Task: estimate the ML-r²SCAN result for PrRu3Mg2 (space group Pnma) (remark: 4f moments left out).
Answer: magnetization M 0.065 Bohr magnetons per atom

Q: What does ML-r2SCAN+rVV10 give for Hf2Ga (space group I4/mcm)?
A: The magnetization M is 0.000 Bohr magnetons per atom.

Q: What does ML-r²SCAN give for PtFeB2 (space group I41md)?
A: The magnetization M is 0.000 Bohr magnetons per atom.

Q: What does ML-r2SCAN+rVV10 give for cubic SrPd₂ (space group Fd3̄m)?
A: The magnetization M is 0.000 Bohr magnetons per atom.

Q: What does ML-r²SCAN give for Eu3InO6 (space group Cmc21)?
A: The magnetization M is 1.801 Bohr magnetons per atom.

Task: estimate the ML-r2SCAN+rVV10 result for FrCs7Al2Ga14Pt7Rh (space group P-3).
Answer: magnetization M 0.000 Bohr magnetons per atom

Task: estimate the ML-r2SCAN+U result for orthorhombic Hf₁₁TiO₂₄ (space group Pmm2).
Answer: magnetization M 0.000 Bohr magnetons per atom

Task: estimate the ML-r2SCAN+U result for KMoP2O7 (space group P21/c).
Answer: magnetization M 0.000 Bohr magnetons per atom

Q: What does ML-rev-vdW-DF2 give for hexagonal Pb₂Ga₂Br (space group P6₃/mmc)?
A: The magnetization M is 0.000 Bohr magnetons per atom.

Task: estimate the ML-r²SCAN result for orthorhombic Nd₂OS₂ (space group Pnma) (remark: 4f moments left out).
Answer: magnetization M 0.000 Bohr magnetons per atom

Task: estimate the ML-HSE06 result for La4TcW5O24 (space group P1).
Answer: magnetization M 0.038 Bohr magnetons per atom

Q: What does ML-r2SCAN+rVV10 give for rhombohedral EuDyNb₂ (space group R3̄m) (remark: 4f moments left out)?
A: The magnetization M is 0.890 Bohr magnetons per atom.

Task: estimate the ML-r²SCAN result for tetragonal La₂Ti₂O₅S₂ (space group I4/mmm).
Answer: magnetization M 0.000 Bohr magnetons per atom

Task: estimate the ML-r²SCAN result for trigonal Sr₈AlV₇O₅ (space group P3̄m1).
Answer: magnetization M 0.001 Bohr magnetons per atom

Q: What does ML-r2SCAN+rVV10 give for monoclinic MgGaSnAs₃ (space group Cc)?
A: The magnetization M is 0.000 Bohr magnetons per atom.

Task: estimate the ML-r²SCAN result for rhombohedral Ba₂GaAl₂ (space group R3̄m).
Answer: magnetization M 0.011 Bohr magnetons per atom